Neural-network predictions for possibly hypothetical materials

When the (001) facet of Gd3 In1 O7 [P-1, triclinic] (from the bulk band edges) is calculated with ML-DFT (r2SCAN), the ionization potential (IP) is 5.4 eV.

We ran ML-r2SCAN+rVV10 on Ce1 Cs1 I6 Li1 [P-31c, trigonal] and found that its effective mass of holes is 6 m0.

When α-beryllium nitride is calculated with ML-DFT (r2SCAN), the effective mass of holes is 1.2 m0.

We ran ML-r2SCAN with HSE06 band edges on substitutional Li on the Zn site in Mg2 S3 Zn1 [Cc, monoclinic] (in the growth that favours it most) (remark: further charges may be stable) and found that its defect formation energy with E_F halfway between the VBM and CBM is 0.1 eV.

When amorphous Si60Mg40 oxynitride with 12% N is calculated with ML-r2SCAN+rVV10 (remark: a learned potential made the glass), the Young's modulus of elasticity is 105 GPa.

When a neutral Ti vacancy defect in Ni3 Ti1 Zn2 [P-3m1, trigonal] (Ti-rich) is calculated with ML-DFT (r2SCAN), the energy of formation is 2.4 eV.

When Ba1 Sb2 Sr1 Zn1 [Cmc2_1, orthorhombic] is calculated with ML-r2SCAN+rVV10 (remark: without LO-TO splitting), the maximum zone-center phonon frequency (no LO-TO splitting) is 183 1/cm.

When amorphous Ge–As–Sb–Se (30 at.% Ge, 6 at.% As, 14 at.% Sb and 50 at.% Se) is calculated with ML-r2SCAN+rVV10 (remark: a learned potential made the glass), the formation energy is -0.1 eV per atom.

We ran ML-r2SCAN+U on the (102) facet of Mo1 O6 Te1 [P2_1, monoclinic] and found that its ionization potential (IP) is 8.3 eV.

We ran ML-r2SCAN+rVV10 on the (11-2) facet of Mg6 Se1 Te5 [C2/m, monoclinic] (from the bulk band edges) and found that its ionization potential (IP) is 5.0 eV.

When VPd5Ag2 [I4/mmm] is calculated with ML-DFT (r2SCAN), the plasma energy is 3.2 eV.

We ran ML-r2SCAN+rVV10 on a neutral N vacancy defect in Al2 Cd1 N4 Si1 [Pnma, orthorhombic] (N-rich) and found that its energy of formation is 4.7 eV.

When the β-AlInxGa1−xO3 (x = 0.25)/β-(InxGa1−x)2O3 (x = 0.125) interface, coherently strained to (−201)-oriented β-Ga2O3 is calculated with an ML model of a dielectric-dependent hybrid+SOC (remark: this method failed a lab check), the CBO (β-In0.25Ga1.75O3 relative to β-AlIn0.25Ga0.75O3) is -0.7 eV.

When Ga4 Mg3 Pb2 Pt12 Sc3 [I4/mmm, tetragonal] is calculated with ML-DFT (r2SCAN), the incompressibility is 127 GPa.

We ran an ML model of a dielectric-dependent hybrid+SOC on the lanthanum scandate/silver niobate interface, coherently strained to (001)-oriented Ba0.5Sr0.5HfO3 (remark: this method failed a lab check) and found that its VBO (LaScO3 relative to AgNbO3) is -0.8 eV.

When In0.6875Ga0.3125As/GaAs0.8125P0.1875 on ZnSe(001) is calculated with ML-HSE06+SOC (remark: this method failed a lab check), the CBO (GaAs0.8125P0.1875 relative to In0.6875Ga0.3125As) is 0.6 eV.

When In4GaWN7 [P63mc] is calculated with ML-DFT (r2SCAN), the E_f is -0.2 eV per atom.

When gallium selenide (0001) (P6_3/mmc) deposited on iron diarsenide (010) (Pnnm) is calculated with ML-r2SCAN+rVV10 with HSE06 band edges, the VBO (GaSe relative to FeAs2) is 0.3 eV.

We ran ML-r2SCAN with HSE06 band edges on the tin/c-BN (001) metal-semiconductor junction (remark: this method failed a lab check) and found that its n-type Schottky barrier height is 3.3 eV.

We ran ML-DFT (r2SCAN) on a neutral O vacancy defect in Nb2 O10 Sn1 Te1 [R-3c, rhombohedral] (O-rich) and found that its energy of formation is 2.2 eV.

When the β-Al1.25In0.25Ga0.5O3/β-(AlxGa1−x)2O3 (x = 0.75) interface, coherently strained to (010)-oriented β-Ga2O3 is calculated with an ML model of a dielectric-dependent hybrid+SOC (remark: this method failed a lab check), the CBO (β-Al1.5Ga0.5O3 relative to β-Al1.25In0.25Ga0.5O3) is 0.7 eV.

When the PdBi2–1L-BiOI interface is calculated with ML-r2SCAN+rVV10, the unrelaxed separation energy per unit area is 0.3 J/m^2.

We ran ML-r2SCAN+rVV10 on the PdBi2–1L-ZrS3 interface and found that its unrelaxed separation energy per unit area is 0.4 J/m^2.

When Na1 O6 Sc1 Si2 [P-1, triclinic] is calculated with ML-r2SCAN+U and HSE06, the high-frequency dielectric constant is 2.8.